Output of a DFT surrogate for known or invented materials:

Compound  Symmetry  Method  Remark  Result
amorphous Zr55Ge45 oxide  -  ML-r2SCAN+rVV10  a learned potential made the glass  density 4.90 g/cm³
K2MgGeTe4  I-42m, tetragonal  ML-vdW-DF-cx  -  energy of formation -0.71 eV per atom